Machine-learning estimates, not calculations

According to ML-predicted r²SCAN+rVV10, tetragonal FePd(101)/hexagonal Ti₂GaC(0001) has a work of separation of 4.6 J/m².
According to ML-predicted r²SCAN+rVV10, trigonal NiTe₂(0001)/cubic ZnAl₂O₄(111) (remark: this method failed a lab check: work of separation) has a work of separation of 0.9 J/m².
According to ML-predicted r²SCAN+rVV10, La(111) on InTaO4(010) (wolframite structure) (remark: this method failed a lab check: a work of adhesion's change between two substrates) has a work of separation of 2.8 J/m².
According to ML-predicted r²SCAN+rVV10, P-6m2 WC(11-20) on Fd-3m ZnGa2O4(111) (remark: this method failed a lab check: work of separation) has a work of separation of 3.3 J/m².
According to ML-predicted r²SCAN+rVV10, Rh(001) on SiC(11−20) (4H structure) (remark: this method failed its lab check) has a work of separation of 4.3 J/m².
According to ML-predicted r²SCAN+rVV10, orthorhombic BaAg₂(011)/orthorhombic Ag₃Sn(001) has a work of separation of 1.4 J/m².
At the ML-predicted r²SCAN+rVV10 level, cubic CoCr₂O₄(110)/perovskite GdScO₃(001) shows a work of separation of 3.2 J/m².
According to ML-predicted r²SCAN+rVV10, D022 NbGa₃(001)/fcc Pt(110) has a work of separation of 4.6 J/m².
At the ML-predicted r²SCAN+rVV10 level, rhombohedral PdCoO₂(011̄5)/rhombohedral Ba₂PCl(0001) (remark: this method failed a lab check: work of separation) shows a work of separation of 0.8 J/m².
According to ML-predicted r²SCAN+rVV10, orthorhombic Y₄C₅(110)/AuCu3-type TmIn₃(110) has a work of separation of 1.6 J/m².
At the ML-predicted r²SCAN+rVV10 level, cubic Ca(100)/antiperovskite K₃OI(100) (remark: this method failed a lab check: work of separation) shows a work of separation of 0.8 J/m².
According to ML-predicted r²SCAN+rVV10, bcc Na(100)/tetragonal TaO₂(100) has a work of separation of 0.9 J/m².
At the ML-predicted r²SCAN+rVV10 level, bcc Na(100)/CrB-type TaB(001) shows a work of separation of 1.4 J/m².
According to ML-predicted r²SCAN+rVV10, cubic ScPt₃(110)/rocksaline MgMoN₂(0001) (remark: this method failed a lab check: work of separation) has a work of separation of 3 J/m².
According to ML-predicted r²SCAN+rVV10, cubic Fe(110)/orthorhombic RuGa₂(001) (remark: this method failed a lab check: work of separation) has a work of separation of 4.2 J/m².
According to ML-predicted r²SCAN+rVV10, the Sr(111)–YOF(0001) (rhombohedral oxyfluoride type) interface (remark: this method failed a lab check: a work of adhesion's change between two substrates) has a work of separation of 0.5 J/m².